Machine-learning estimates, not calculations

Formula	Method	Remark	Ideal work of separation [J/m^2]
HfO2(110) [Fm-3m]/ZnSe(110) [F-43m] junction	ML-predicted r²SCAN+rVV10	-	0.76
CoGa(110) [Pm-3m]/CuInS2(110) [I-42d] junction	ML-predicted r²SCAN+rVV10	this method failed a lab check: work of separation	1.16
ScB12(100) [Fm-3m]/BaAg5(11-21) [P6/mmm] junction	ML-predicted r²SCAN+rVV10	-	1.96
Ca4P2O(001) [I4/mmm]/MgF2(100) [P42/mnm] junction	ML-predicted r²SCAN+rVV10	-	0.85